- Hf8Si15(010) slab [No. 1]: ML-r²SCAN surface energy γ 1.75 J/m²
- Al2Ba2RbF11 [No. 139]: ML-r²SCAN+U compression modulus 52 GPa
- a-Ge–Si–Te–S (19 at.% Ge, 7 at.% Si, 39 at.% Te and 35 at.% S): ML-r²SCAN+rVV10 (remark: a learned potential made the glass) Young's modulus of elasticity 17.5 GPa
- SrO(110)–Au(001) interface: ML-r²SCAN+rVV10 (remark: this method failed a lab check) ideal work of separation 1.29 J/m²
- In2Zn5S8 [No. 5]: ML-r²SCAN average electron effective mass 0.220 m_e
- Sr2PuO5 [C2/c]: ML-r²SCAN formation energy per atom -3.08 eV per atom
- Cs(100) [Im-3m] on Zn2V2O7(021) [C2/m]: ML-r²SCAN+rVV10 with HSE06 band edges (remark: this method failed a lab check) Schottky barrier to the conduction band 0.30 eV
- CoNiLa2O6 [No. 148]: ML-r²SCAN+U (remark: without LO-TO splitting) highest-frequency Γ mode without LO–TO splitting 604 1/cm
- WTaNa5Se8 [No. 38]: ML-r²SCAN+rVV10 modulus of rigidity (G) 7.7 GPa
- HoMg(110) [Pm-3m] on Bi2Te2S(0001) [R-3m]: ML-r²SCAN+rVV10 with HSE06 band edges (remark: this method failed a lab check; 4f levels left out) Schottky barrier to the conduction band -0.66 eV
- Ru6TiSc5(031) slab [No. 71]: ML-r²SCAN WF 3.75 eV
- Sn2Zn2Sb3As [No. 5], N substituting for Sn: an ML model of the study of a defect (r²SCAN+rVV10, against HSE06's band edges) (remark: further charges may be stable) defect formation energy at mid-gap under the most favorable growth conditions 3.07 eV